Crystal & Symmetry & Functional & Infrared intensity I$_{IR}$ of the strongest IR-active phonon [km/mol] \\
\hline
orthorhombic Ba$_{2}$LuNbO$_{6}$ & Cmc2$_{1}$, no. 36 & ML-DFT-r2SCAN & 1783 \\
Zn4C6N12Se & I-43m & ML-DFT-r2SCAN & 13139 \\
tetragonal MgZnHfO$_{4}$ & P4$_{1}$22, no. 91 & ML-DFT-r2SCAN & 1143 \\
tetragonal Sc$_{5}$LiO$_{8}$ & I$\bar{4}$, no. 82 & ML-DFT-r2SCAN & 3380 \\
rhombohedral Bi$_{3}$CrO$_{6}$ & R$\bar{3}$, no. 148 & ML-r2SCAN+U and HSE06 & 2172 \\
orthorhombic YVO$_{4}$ & Cmcm, no. 63 & ML-DFT-r2SCAN & 2210 \\
tetragonal Rb$_{5}$Pr$_{4}$Si$_{4}$O$_{16}$F & I$\bar{4}$, no. 82 & ML-DFT-r2SCAN & 3843 \\
monoclinic MgGa$_{2}$As$_{2}$O$_{7}$ & C2/c, no. 15 & ML-DFT-r2SCAN & 1184 \\
tetragonal ZnSeO$_{4}$ & I$\bar{4}$, no. 82 & ML-DFT-r2SCAN & 1169 \\
rhombohedral SrMn$_{2}$SnO$_{6}$ & R3, no. 146 & ML-r2SCAN+U and HSE06 & 2500 \\
tetragonal SrOs$_{2}$O$_{6}$ & I$\bar{4}$, no. 82 & ML-DFT-r2SCAN & 5208 \\
monoclinic LiInP$_{2}$O$_{7}$ & P2$_{1}$/c, no. 14 & ML-DFT-r2SCAN & 1346 \\
AlScSe3 & Ama2, #40 & ML-r2SCAN+rVV10 and r2SCAN & 548 \\
cubic Sn$_{13}$Ge$_{4}$ & Fd$\bar{3}$m, no. 227 & ML-DFT-r2SCAN & 77 \\
tetragonal AgCuZnSiTe$_{4}$ & I$\bar{4}$, no. 82 & ML-r2SCAN+rVV10 and r2SCAN & 483 \\
Ac2P4Rh2Se3 & P21/c & ML-DFT-r2SCAN & 515 \\
Cu2HgSiSe3S & Cm & ML-DFT-r2SCAN & 552 \\
tetragonal SnNb(PO$_{4}$)$_{3}$ & P4mm, no. 99 & ML-DFT-r2SCAN & 5449 \\
tetragonal SrC$_{2}$ & I4/mmm, no. 139 & ML-DFT-r2SCAN & 543 \\
Cs2WCl6 & Fm-3m & ML-r2SCAN+U+rVV10 and HSE06 & 613 \\
Ca2Ti6O13 & C2/m & ML-r2SCAN+U and HSE06 & 3724 \\
GeSO4 & Pmn21 & ML-DFT-r2SCAN & 1261 \\
monoclinic Fr$_{2}$Li$_{2}$P$_{2}$S$_{6}$ & C2/m, no. 12 & ML-r2SCAN+rVV10 and r2SCAN & 761 \\
rhombohedral Y$_{3}$O$_{3}$C & R$\bar{3}$, no. 148 & ML-DFT-r2SCAN & 2635 \\
hexagonal Na$_{6}$MnSe$_{4}$ & P6$_{3}$mc, no. 186 & ML-r2SCAN+rVV10 and HSE06 & 327 \\
monoclinic RaSrMgP$_{2}$ & P2$_{1}$/c, no. 14 & ML-r2SCAN+rVV10 and r2SCAN & 491 \\
triclinic CuP$_{4}$ & P$\bar{1}$, no. 2 & ML-DFT-r2SCAN & 48 \\
triclinic VSi$_{3}$Ag$_{6}$Hg$_{3}$Te$_{6}$S$_{7}$ & P$\bar{1}$, no. 2 & ML-r2SCAN+rVV10 and r2SCAN & 842 \\
triclinic MnGaCBr$_{2}$Cl$_{2}$O & P$\bar{1}$, no. 2 & ML-r2SCAN+rVV10 and r2SCAN & 749 \\
monoclinic Ag$_{2}$HgGeTe$_{2}$S$_{2}$ & C2, no. 5 & ML-r2SCAN+rVV10 and r2SCAN & 421 \\
BaNb2O6 & C2/m & ML-DFT-r2SCAN & 3095 \\
monoclinic Ba$_{2}$PuTaO$_{6}$ & C2/m, no. 12 & ML-PBEsol+U & 1974 \\